Estimates from a network trained on simulations for materials that may not exist (not calculations).

a-(HfO$_{2}$)$_{0.98}$(TeO$_{2}$)$_{0.02}$ by ML-r²SCAN (remark: a learned potential made the glass) -> static dielectric constant 19.3
Rh$_{3}$B$_{4}$(10$\bar{1}$0) surface (P6$_{3}$/mmc, No. 194) by ML-r²SCAN -> surface energy 1.79 J/m2
NbTl(2 1 1) surface (Pm$\bar{3}$m, No. 221) by ML-r2SCAN+rVV10 -> work function 4.10 eV
YCuSc$_{4}$S$_{8}$ (R3m, No. 160) by ML-optB86b-vdW -> predicted band gap 0.97 eV
Si$_{1-x}$Ge$_{x}$ (x = 0.46875)/Al$_{x}$Ga$_{1-x}$As (x = 0.9375) heterojunction, pseudomorphic on GaAs(110) by ML-HSE06 + spin-orbit coupling (remark: this method failed a lab check) -> hole barrier from the first layer into the second 0.79 eV
MnAl$_{3}$InNi$_{3}$(1 1 0) surface (Cm, No. 8) by ML-r²SCAN -> surface energy 1.59 J/m2
olivine-type NaEuGeO$_{4}$ by ML-r²SCAN (remark: without LO-TO splitting) -> top optical phonon 803 cm-1
amorphous SiO$_{2}$/HfO$_{2}$ interface modified by an oxide layer of 50 at.% Cs and 50 at.% Te on a cation basis by ML-r²SCAN (remark: a learned potential made the glass; this method failed a lab check; the HfO2 is largely crystalline) -> threshold shift -1.497 V
MoCoAl$_{2}$ (Cmcm, No. 63) by ML-r²SCAN -> shear modulus 102 GPa
C2/c Bi$_{2}$Ti$_{4}$O$_{11}$ (201) on top of Pa$\bar{3}$ RuTe$_{2}$ (100) by ML-r2SCAN+rVV10 with HSE06 band edges -> valence offset (film less substrate) -1.77 eV
LaIn$_{11}$N$_{12}$(0 1 0) surface (Cmc2$_{1}$, No. 36) by ML-r2SCAN+rVV10 -> ionization energy 4.98 eV
GaS (P6$_{3}$/mmc, No. 194), Cl$_\text{S}$, growth conditions most conducive to defect formation by ML-r2SCAN+rVV10 with HSE06 band edges (remark: further charges may be stable) -> formation energy with Fermi level in mid gap 1.10 eV
a-(SiO$_{2}$)$_{0.788}$(B$_{2}$O$_{3}$)$_{0.133}$(Li$_{2}$O)$_{0.079}$ by ML-r2SCAN+rVV10 (remark: a learned potential made the glass) -> formation energy -2.84 eV/atom
P4$_{2}$/nmc ZrO$_{2}$ (100) covered by R$\bar{3}$m RbHoS$_{2}$ (0001), coincidence cell 2 by ML-r2SCAN+rVV10 (remark: this method failed a lab check) -> work of separation 0.31 J/m²
a-In$_{25}$Ge$_{58}$Se$_{17}$ by ML-r2SCAN with HSE06's shift (remark: a learned potential made the glass; this method failed a lab check) -> predicted Tauc gap 0.33 eV
K$_{3}$Al$_{2}$As$_{3}$ (P2$_{1}$/m, No. 11), Sr$_\text{K}$ by ML-HSE (remark: further charges may be stable) -> transition level above valence band (+1/0) 2.05 eV
RbMg$_{3}$MnCoBr$_{11}$ (P$\bar{1}$, No. 2) by ML-r2SCAN+U+rVV10 -> energy of formation -1.46 eV/atom
a-(SnO$_{2}$)$_{0.428}$(ZnO)$_{0.416}$(Al$_{2}$O$_{3}$)$_{0.156}$ by ML-r2SCAN+rVV10 (remark: a learned potential made the glass) -> Young's modulus 124 GPa
KAgSe$_{4}$ (P2$_{1}$2$_{1}$2$_{1}$, No. 19), Mg$_\text{Se}$ by ML-HSE (remark: further charges may be stable) -> transition level above valence band (+1/0) 0.64 eV
a-Nb$_{16}$Sb$_{15}$Te$_{69}$ by ML-r2SCAN+rVV10 (remark: a learned potential made the glass) -> Young's modulus 24.0 GPa
Rh (111) on 4H-structured SiC (11$\bar{2}$0) by ML-r2SCAN+rVV10 (remark: this method failed a lab check) -> work of separation 3.68 J/m²
Sr3BiN (Pm-3m), C on Bi's site by ML-HSE (remark: further charges may be stable) -> transition level above valence band (+1/0) 0.17 eV
Sr$_{8}$Ta$_{7}$O$_{24}$(0001) surface (P$\bar{3}$m1, No. 164) by ML-r²SCAN -> work function 2.33 eV
CoMnSe2 (R-3m) by ML-r2SCAN+U (remark: without LO-TO splitting) -> top optical phonon 224 cm-1